Estimates, from a fitted model

Columns: ML-estimated band gap E_g [eV]; ML-estimated modulus of compression [GPa]; ML-estimated total thermal conductivity [W/(cm K)]
Tl$_{3}$In$_{3}$Se$_{7}$S$_{20}$ is 2.02 19 0.0073
AlGaHgTe$_{4}$ (I$\bar{4}$, No. 82) is 1.51 33 0.0102
Sr$_{3}$Fe$_{2}$Pb$_{2}$S$_{2}$O$_{5}$ (I4/mmm, No. 139) is 1.36 74 0.0181
CdSnSb$_{2}$ is 0.09 48 0.0341
B$_{2}$BiBrO$_{4}$ is 3.54 53 0.0215
CsCu$_{1.9}$Zn$_{0.1}$Br$_{3}$ is 3.66 15 0.00343
SiSe$_{1.6}$S$_{0.4}$ is 2.18 14 0.0358
BaLi$_{4}$C$_{6}$O$_{6}$N$_{6}$ is 5.28 32 0.0233